Estimates, from a fitted model

Columns: ML-estimated bulk modulus K [GPa]; ML-estimated Debye temperature θ_D [K]
GdErO3, 149 398
Zn2Mo3N, 226 380
AgBiO2, 63 192
Nd1.96Sm0.04O3, 137 358
TaCr3Fe4Te3O22, 200 563
PdF0.08H0.92, 135 289
PbYO2Br, 53 216
Tm2O2(SiN2), 168 431